ML-r2SCAN gives orthorhombic V3InN in Cmc21 a K_0 of 134 GPa.
ML-r²SCAN+U predicts that MnCoPO6 in Pmc21 has a K_0 of 135 GPa.